These calculated values have been blurred a little, so none is exact

compound & space group & case & method & remark & (+2/+1) level measured from the valence band maximum [eV] \\
\hline
HfZrO4 & Pc & Y-on-Hf substitution next to Ga on the Hf sublattice, an ordered alloy & approximate HSE06 & the host may rearrange around Ga_Hf–Y_Hf(+2); the host may rearrange around Ga_Hf–Y_Hf(+1) & 0.55 \\